# ML estimates for known or invented materials (not first-principles results)

ML-DFT-r2SCAN predicts that IrNi₁₅Mg₃Ce₃ in C2/m has an interband contribution to ε2 at 1.5 eV of 35.9.
ML-DFT-r2SCAN gives Rh₄Ni₄InCa₃ in R3m an interband contribution to ε2 at 1.5 eV of 30.5.
ML-DFT-r2SCAN gives Au₃NaGe in Pa3̄ an interband contribution to ε2 at 1.5 eV of 34.3.
ML-r2SCAN+rVV10 gives Sn₅NbFrTe₇ in P4/mmm an interband contribution to ε2 at 1.5 eV of 24.1.
ML-DFT-r2SCAN gives LaZr₃Si₃ in Cmmm an interband contribution to ε2 at 1.5 eV of 21.4.
ML-DFT-r2SCAN gives Co₄YPr in F4̄3m an interband contribution to ε2 at 1.5 eV of 36.1.
ML-DFT-r2SCAN gives AuPd₂Sc₄ in R3̄m an interband contribution to ε2 at 1.5 eV of 14.4.
ML-DFT-r2SCAN gives Au₆Pd₂Ir₃ScCa₂₆ in Cm an interband contribution to ε2 at 1.5 eV of 17.3.
ML-DFT-r2SCAN predicts that Pd₄AuSr in Cmcm has an interband contribution to ε2 at 1.5 eV of 22.3.
ML-DFT-r2SCAN predicts that Ta2TiRu3 in P4/mmm has an interband contribution to ε2 at 1.5 eV of 18.8.
ML-DFT-r2SCAN predicts that InNiTi in Pnma has an interband contribution to ε2 at 1.5 eV of 26.1.
ML-r2SCAN+rVV10 gives Mg₈In₁₆Te₃Au₃ in Amm2 an interband contribution to ε2 at 1.5 eV of 39.0.
ML-DFT-r2SCAN predicts that Sn₇Ga₄Mg₂Sr₅ in P4/mbm has an interband contribution to ε2 at 1.5 eV of 25.0.
ML-DFT-r2SCAN predicts that Zr₂AsAl₆ in R3m has an interband contribution to ε2 at 1.5 eV of 33.9.
ML-DFT-r2SCAN gives CuTi3N in Cmcm an interband contribution to ε2 at 1.5 eV of 28.3.
ML-r2SCAN+rVV10 gives YSr₂S₃ in Fddd an interband contribution to ε2 at 1.5 eV of 0.70.